Estimates for ideal, clean interfaces

When C2/c Ta6S(001) on Cmc21 Si2N2O(110) is calculated with ML-r²SCAN+rVV10 (remark: this method failed a lab check: work of separation), the ideal work of separation is 3.2 J m⁻². When P63/mmc PtSb(10-10) on P-3m1 Ni2In3(01-11) is calculated with ML-r²SCAN+rVV10, the ideal work of separation is 1.6 J m⁻². When cubic SrPd2 (111) grown on tetragonal Hf2Ge (112) is calculated with ML-r²SCAN+rVV10, the ideal work of separation is 3 J m⁻². When rhombohedral Y2C (0001) grown on cubic ErAuSn (110) is calculated with ML-r²SCAN+rVV10 (remark: this method failed a lab check: work of separation), the ideal work of separation is 2.4 J m⁻².